Estimated by a model fitted to DFT

crystal	method	remark	work of separation [J/m²]
cubic ScPt₃(110)/anti-ThCr2Si2-type La₂BiO₂(103) junction	estimated r²SCAN+rVV10	-	2.23
monoclinic Ta₂Se₃(101̄)/orthorhombic BaTiO₃(010) junction	estimated r²SCAN+rVV10	this method failed a lab check: work of separation	0.7